Estimates, from a fitted model

# ML-estimated mean atomic volume [Å³]
Sr2Pt(SH)8, 16.77
intermetallic Cs₂Mg₁₇, 28.1
K₂TeH₆O₁₀, 11.94
CaNa₂I₆O₁₈, 15.35
CrMoH2TeO7, 12.36
HoH₁₈Ba₃S₃O₁₈F₉, 11.32
ZrAlTe (zirconium aluminum telluride), 22.8
Eu6MgNb2Ru6O27, 12.32
NiB₈H₅Se₂S₃, 14.03
NbCd, 18.90
intermetallic AlFe₂Pd₃, 14.00
SbFeSc5O10, 12.22
Na5GeP3, 22.9
Mn2.95Ag0.05Ge, 13.56
TmBr3 (space group R-3), 33.5
NdSeF, 19.45
AgSb₂Pt, 21.7
CaLa₂Lu₂O₇ (calcium lanthanum lutetium oxide), 14.55
PH₃CO₃F₆, 11.59
NaLi2ScP2O8, 11.15
PdGeSe, 18.44
Ni0.25Pt0.75, 14.11
Fe₂SiSe₅, 21.7
K₂Sn₀.₆₇In₀.₃₃I₅.₈₉ (potassium tin indium iodide), 42.3
Li₂MgGe (lithium magnesium germanide), 16.82
Mo3O28P4W3, 13.75
Cs₂W₃SO₁₃, 15.89
Ba2Ge7S2O7 (space group P212121), 19.21
Hf₃Zr₂B₆Ru₁₃, 13.00
Sr₂Ti₂Te₂O₁₁, 13.78
SrSi₃As, 22.0
Zn₀.₆Mg₀.₄Ga₂O₄ (zinc magnesium gallium oxide), 10.43